Estimated by a model fitted to DFT

bulk hexagonal BN, B_N-Li_B complex; estimated HSE06; fixed-charge binding energy for B_N(+1) + Li_B(+1) + h⁺ → B_N–Li_B(+3) 6.14 eV